Every entry in this file is a machine-learned estimate of what the listed functional would return, not a calculated or measured result. Some random noise has been added.

If you need the relaxed work of adhesion for the Ni(001)/N-ended TaN(11-21) (ε-TaN structure) boundary decorated with an amount of Zr equivalent to 0.12 ML (remark: this method has passed no lab check, and failed one on pairs that react), surrogate r2SCAN+rVV10 gives about 3.7 J/m².
The surrogate r2SCAN prediction for the work of separation after relaxation of an interface holding S at 7.7 atoms per nm² between Cu(111) and ε-TaN-type TaN(11-20) (remark: not checked against measurements) is 0.04 J/m2.
Property: film-substrate work of separation (including relaxation, with the impurity remaining on the surface where it is more stable); system: TiN(001) (rock salt structure) covered first with 7.8 atoms of Cl per square nanometre and then with Pd(111) (remark: not checked against measurements); surrogate r2SCAN value: about 0.4 J/m².
Entry for the Pt(111)/rhombohedral oxyfluoride-type YOF(0001) junction incorporating 12.7 atoms/nm² of B (remark: this method failed a lab check: a work of adhesion's change between two substrates): surrogate r2SCAN+rVV10 work of separation after relaxation = 0.53 J/m2.
The surrogate r2SCAN+rVV10 prediction for the relaxed separation work of W(110) on TiC(110) (rock salt structure) with 3.2 atoms/nm² of F trapped beneath the film (remark: this method has passed no lab check, and failed one on pairs that react) is 3.2 J/m2.
In the surrogate r2SCAN description of a film of Tl(0001) on sinoite-type Si2N2O(110) with S at a dose of 1.3e15 cm^-2 at the interface (remark: not checked against measurements), the separation energy per unit area (after relaxation, impurity kept on the side that minimizes the energy) is 0.5 J/m2.
For the work of separation for an interface holding F at 12.6 atoms per nm² between Mo(110) and CrB-type NbB(111) (remark: not checked against measurements), the surrogate r2SCAN value is 1.1 J/m².
In the case of TiN(001) bonded to TiSi(210) (FeB structure) with an amount of H equivalent to 0.20 ML in between (remark: not checked against measurements), the relaxed interfacial work of separation from surrogate r2SCAN is about 0.8 J/m2.
For the Ru(0001)/ε-TaN-type TaN(11-20) junction incorporating 1/2 ML of C (remark: this method has passed no lab check, and failed one on pairs that react), surrogate r2SCAN+rVV10 gives the relaxed work of separation (impurity left on the energetically preferred surface) as 2.95 J/m2.
Surrogate r2SCAN+rVV10 predicts the work of separation (relaxed, with the impurity staying on whichever surface gives the lower energy) for La(111) bonded to VB(101) (CrB structure) with O at a dose of 1.3e15 cm^-2 in between (remark: this method has passed no lab check, and failed one on pairs that react) to be 1.1 J/m².
The entry for the RuAl(110)/WC-ended ζ-Fe2N-type W2C(110) junction incorporating C at an areal density of 10.0 nm^-2 (remark: this method has passed no lab check, and failed one on pairs that react) records the surrogate r2SCAN+rVV10 work of separation (relaxed separated slabs minus the joined interface, per unit area, with the impurity on its preferred side) as about 3.5 J/m2.
The surrogate r2SCAN+rVV10 data give the relaxed separation work (lower of the values for leaving the impurity on the film or on the substrate) for rutile-type OsO2(110) coated with Au(111), with an amount of S equivalent to 1 ML at the boundary (remark: this method has passed no lab check, and failed one on pairs that react) as about 1.1 J/m².
